# Approximate values from a learned model for possibly hypothetical materials (not first-principles results)

At the ML-r2SCAN+rVV10 level, amorphous Zr58Si42 oxynitride with 13% N (remark: a learned potential made the glass) shows a ΔEf of -3.07 eV/atom. At the ML-r²SCAN level, Ag2BeSiS4 (space group I-4) shows a static k value of 8.3. According to ML-r²SCAN, Y7LuGe7B (space group Cm) has a r2SCAN plasma frequency of 2.23 eV. According to ML-r2SCAN+rVV10, P-3m1 SrMg2As2(0001) on F-43m ZnTe(110) (remark: this method failed a lab check) has a work of separation of 0.50 J/m2. At the ML-r2SCAN+rVV10 level, Cs16SiSn3Te16 (space group P-1) shows an electron effective mass of 2.09 mₑ. According to ML-r²SCAN, CoNi13Pb4S16 (space group P-1) has an estimated bandgap of 0.00 eV. At the ML-r2SCAN+rVV10 level, CaMgSeS (space group R3m) shows a bulk modulus B of 64 GPa. At the ML-r²SCAN level, CaZn4Pd15 (space group R-3m) shows an E_form of -0.34 eV/atom.